# Predictions of a model fitted to DFT for possibly hypothetical materials

ML-r²SCAN with HSE06 band edges gives HfSn in contact with 3C-SiC(001) (remark: this method failed a lab check) an electron Schottky barrier of 0.28 eV.
ML-r2SCAN meta-GGA predicts that Cu4As in I4/m has a K$_{0}$ of 136 GPa.